Compound & Space group & Case & Functional & Antisite pair formation energy (nearby sites) [eV] \\
\hline
Ba$_{2}$GeO$_{4}$ (dibarium germanate) & #62 & Ba–Ge antisite pair, charge: 0 & ML-DFT-r2SCAN & 6.79 \\
ReBiS & #198 & Bi–Re antisite pair, charge: 0 & ML-DFT-r2SCAN & 4.14 \\
UNiSe$_{3}$ & #62 & Ni–Se antisite pair, charge: 0 & ML-r2SCAN+rVV10 & 3.18 \\
Zn$_{3}$ScP$_{7}$ & #63 & Sc–P antisite pair, charge: 0 & ML-r2SCAN+rVV10 & 2.86 \\
MoMn$_{3}$ & #194 & Mo–Mn antisite pair, charge: 0 & ML-DFT-r2SCAN & 0.28 \\
ZnBe$_{2}$Ti$_{2}$ZrSi$_{3}$O$_{15}$ & #1 & Si–Zr antisite pair, charge: 0 & ML-DFT-r2SCAN & 2.16 \\
Nb$_{2}$MgCu$_{2}$O$_{8}$ & #12 & Nb–Mg antisite pair, charge: 0 & ML-DFT-r2SCAN & 1.48 \\
CaTe (calcium monotelluride) & #166 & Ca–Te antisite pair, charge: 0 & ML-r2SCAN+rVV10 & 9.06 \\
In$_{2}$NiAg & #63 & In–Ni antisite pair, charge: 0 & ML-DFT-r2SCAN & 1.49 \\
Zn$_{4}$PtCo & #123 & Co–Pt antisite pair, charge: 0 & ML-DFT-r2SCAN & -0.08 \\
VTiO$_{4}$ & #12 & Ti–V antisite pair, charge: 0 & ML-r2SCAN+U & 0.00 \\
RuBi$_{2}$Ba$_{3}$O$_{9}$ & #165 & Ba–Ru antisite pair, charge: 0 & ML-DFT-r2SCAN & 4.07 \\
HfInAuO$_{5}$ & #90 & Au–Hf antisite pair, charge: 0 & ML-DFT-r2SCAN & 2.18 \\
Cu$_{16}$Co$_{6}$P$_{7}$ & #225 & Co–Cu antisite pair, charge: 0 & ML-DFT-r2SCAN & 0.40 \\
GaCdPS & #160 & Cd–Ga antisite pair, charge: 0 & ML-r2SCAN+rVV10 & 0.83 \\
CaNbF7 & P21/m & Nb and Ca on each other's sites, charge: 0 & ML-DFT-r2SCAN & 4.29 \\
MgBe3Te4 & P-43m & Mg and Be on each other's sites, charge: 0 & ML-DFT-r2SCAN & -0.14 \\
Bi$_{2}$Zn & #98 & Bi–Zn antisite pair, charge: 0 & ML-r2SCAN+rVV10 & 1.39 \\
Tl$_{2}$Pr & #191 & Tl–Pr antisite pair, charge: 0 & ML-DFT-r2SCAN & 2.14 \\
PaBe$_{2}$K$_{3}$O$_{6}$ & #164 & Pa–Be antisite pair, charge: 0 & ML-DFT-r2SCAN & 3.42 \\
YCo2P2 & Fmmm & P and Y on each other's sites, charge: 0 & ML-r2SCAN+rVV10 & 5.72 \\
Dy$_2$NiB$_8$O$_{16}$ & P2$_1$/c & single Ni ↔ Dy site swap, charge: 0 & ML-DFT-r2SCAN & 2.85 \\
HfP$_{2}$ (hafnium diphosphide) & #191 & P–Hf antisite pair, charge: 0 & ML-DFT-r2SCAN & 4.14 \\
RaTe (radium telluride) & #62 & Ra–Te antisite pair, charge: 0 & ML-r2SCAN+rVV10 & 7.48 \\
IrZrAs & #186 & Zr–As antisite pair, charge: 0 & ML-DFT-r2SCAN & 3.37 \\
Fe$_{29}$B$_{23}$ & #162 & Fe–B antisite pair, charge: 0 & ML-DFT-r2SCAN & 1.72 \\
LaHfNi$_{2}$Ge$_{2}$Rh & #111 & Rh–Hf antisite pair, charge: 0 & ML-DFT-r2SCAN & 1.52 \\
MnFe53 & R32 & Fe and Mn on each other's sites, charge: 0 & ML-DFT-r2SCAN & -0.25 \\
ZnIn$_{2}$O$_{4}$ (zinc indate) & #227 & In–Zn antisite pair, charge: 0 & ML-DFT-r2SCAN & 0.34 \\
P4Te3 & R-3m & P and Te on each other's sites, charge: 0 & ML-r2SCAN+rVV10 & 0.35 \\
Rh2Zn3 & I4/mmm & Zn and Rh on each other's sites, charge: 0 & ML-DFT-r2SCAN & 1.18 \\
MnCrSi$_{12}$Pt$_{12}$ & #156 & Pt–Mn antisite pair, charge: 0 & ML-DFT-r2SCAN & 0.66 \\